Estimated by a model fitted to DFT

crystal	space group	system	theory	remark	result
ZrSiO4	I41/amd	Al on Zr's site next to C on Si's site	estimated HSE06	-	binding energy of the complex for E_F at midgap (energy released on pairing) 0.23 eV
cubic aluminum arsenide	-	Sr incorporated on the Al sublattice next to interstitial As	ML-predicted HSE06	shallow levels aren't counted	charge-state transition level (1-/0) referenced to the VBM 1.5 eV
fluorite-type calcium fluoride	-	diffusion of F-site N via F vacancies, q = +1	ML-estimated HSE06	-	migration barrier 1.3 eV
hafnon (hafnium silicate)	-	Re incorporated on the Hf sublattice next to Re incorporated on the Si sublattice	estimated HSE06	-	binding energy of the complex for (Re_Hf-Re_Si)′′′′ formed from Re_Hf′′ + Re_Si′′ (energy released on pairing) 0.88 eV
HfZrO4	Pc	Ge on Hf's site next to W on Zr's site, an ordered alloy	surrogate HSE06	-	binding energy of the complex for (Ge_Hf-W_Zr)^•• formed from Ge_Hf^× + W_Zr^•• (energy released on pairing) 0.46 eV
rock-salt magnesium oxide	-	Ge incorporated on the Mg sublattice next to the Co interstitial	ML-predicted HSE06	-	binding energy of the complex for neutral defects (energy released on pairing) 1.02 eV
wurtzite aluminum nitride	P6_3mc, #186	Fe incorporated on the Al sublattice next to Si incorporated on the Al sublattice	estimated HSE06	-	binding energy of the complex for E_F at the CBM (energy released on pairing) 0.58 eV
C	Fd-3m	B on C's site next to Ga on C's site	ML-HSE06	shallow levels aren't counted	charge-state transition level (0/1+) under the CBM 5.17 eV
diamond-cubic germanium	-	substitutional As dopant next to the K interstitial	ML-HSE06	shallow levels aren't counted	charge-state transition level (0/2+) referenced to the VBM 0.56 eV
monoclinic zirconia	-	Mg incorporated on the Zr sublattice next to the Na interstitial	ML-estimated HSE06	shallow levels aren't counted	charge-state transition level (1-/1+) referenced to the VBM 1.09 eV
HfO2	P21/c	B migration by the vacancy mechanism, monoclinic, on Hf's site, paired with a vacancy of Hf, charge -5	ML-estimated r²SCAN	-	migration barrier 2.67 eV
wurtzite gallium nitride	-	Al incorporated on the Ga sublattice next to the vanadium interstitial	surrogate HSE06	shallow levels aren't counted	charge-state transition level (1+/2+) referenced to the VBM 2.11 eV